Formula & Symmetry & Case & Functional & Remark & Result \\
\hline
RbNbOBr4 & C2 & - & ML-DFT-r2SCAN & - & energy of formation -1.72 eV/atom \\
WYN₃ & #26 & - & ML-DFT-r2SCAN & - & hole mass 1.26 m_e \\
ZnCd₂O₃ & #44 & lithium substitutional on zinc (Li_{Zn}), growth conditions giving the lowest defect formation energy & ML-r2SCAN with HSE06 band edges & further charges may be stable & formation energy with Fermi level in mid gap 1.45 eV \\
monolayer SnSe2 on Bi(01-12) & - & - & ML-r2SCAN+rVV10 with HSE06 band edges & this method failed a lab check & electron barrier 0.12 eV \\